These calculated values have been blurred a little, so none is exact

formula & space group & case & theory & remark & result \\
\hline
4H-SiC & P63mc & Cl on C's site next to a vacancy of C & approximate HSE06 & - & binding energy of the complex formed via Cl_C(+2) + v_C(0) → Cl_C–v_C(+2) 2.47 eV \\
β-Ga2O3 & C2/m & Sn replacing a Ga atom beside substitutional Cl on the O sublattice & approximate HSE06 & - & neutral complex dissociation energy -1.24 eV \\
HfO2 & Pca21 & vacancy of O next to interstitial H & approximate HSE06 & the atom fills the vacancy & reaction energy gain for v_O(0) + H_i(+1) → v_O–H_i(+1) 2.63 eV \\
wurtzite GaN & P63mc & As on N's site next to Si on Ga's site & approximate HSE06 & - & binding energy for all-neutral constituents -0.21 eV \\
monoclinic ZrO2 & - & F on O's site next to a vacancy of O & approximate HSE06 & - & binding energy of the pair in charge state -1 -0.02 eV \\
Hf0.5Zr0.5O2 in hafnia's polar orthorhombic form, with Hf and Zr in alternate (001) planes & - & Al-on-Zr substitution immediately neighbouring Sc substituting for Hf & approximate HSE06 & the host may rearrange around Al_Zr–Sc_Hf(0); Al_Zr–Sc_Hf can rearrange into a lower defect & binding energy in the neutral charge state 1.62 eV \\
alpha-Al2O3 & R-3c & C_Al-Ca_Al pair & approximate HSE06 & - & complex binding energy for total charge +3 0.45 eV \\